Machine-learning estimates, not calculations

Crystal  Space group  System  Theory  E_b ((Ca_Hf-Si_Hf) (q = -2) from Ca_Hf (q = -2) + Si_Hf (q = 0), energy released on pairing) [eV]
polar orthorhombic HfO2  #29  Si-Ca pair (Si_Hf–Ca_Hf)  surrogate HSE06 hybrid DFT  0.58